* Sr2SnS4(100)/BaSiN2(010) interface: ML-r2SCAN+rVV10 (remark: this method failed a lab check) interfacial work of separation 0.72 J m⁻²
* amorphous 33SnO2·25GeO2·24HfO2·18ZnO: ML-r2SCAN+rVV10 (remark: a learned potential made the glass) tensile modulus 111 GPa
* Co3O4(100) on YCuS2(100): ML-r2SCAN+rVV10 with HSE06 band edges barrier height for holes going from Co3O4 to YCuS2 -1.11 eV
* Hf3Mn9Zn4Ni8 [#164]: ML-r2SCAN meta-GGA predicted E_g 0.00 eV
* (010)-oriented YBC surface [#63]: ML-r2SCAN meta-GGA WF 3.16 eV
* amorphous Nb0.8Zr0.2O1.46N0.63 on GaN: ML-r2SCAN with hybrid band edges (remark: a learned potential made the glass; this method failed a lab check) barrier height for electrons going from GaN to Nb0.8Zr0.2O1.46N0.63 0.16 eV
* N in W at 550 K: ML-r2SCAN meta-GGA grain boundary segregation free energy -2.86 eV
* SiGe(100) covered by Zr2Ga: ML-r2SCAN with HSE06 band edges (remark: this method failed a lab check) E_c − E_F at the interface 0.46 eV